Surrogate-model predictions

estimated r2SCAN predicts that Sn_int [+2] in Si2N2O (Cmc21) (orthorhombic) has a migration enthalpy of 0.87 eV.

ML-predicted r2SCAN gives the Al interstitial, q = +3 in InP (F-43m) (zinc-blende) a hopping barrier for long-range diffusion of 1.47 eV.

surrogate r2SCAN predicts that mobile interstitial Hf in the +4 charge state in ZrO2 (tetragonal) has a migration barrier of 2.56 eV.

surrogate r2SCAN gives the P_O-V_O pair, q = +1 in In2O3 (Ia-3) (bixbyite) a migration energy of 2.31 eV.

ML-estimated r2SCAN predicts that interstitial Bi atoms in the +5 charge state in HfO2 (polar orthorhombic) has a migration barrier of 2.44 eV.

estimated HSE06 gives vanadium hopping between interstitial positions in β-Ga2O3 (q = +2) a migration barrier of 1 eV.

ML-predicted r2SCAN predicts that interstitial I in charge state +1 in SiC (4H) has a long-range migration barrier of 1.78 eV.

ML-r2SCAN predicts that interstitial As diffusion in SrTiO3 (I4/mcm) (tetragonal, charge +5) has an activation energy for migration of 1.84 eV.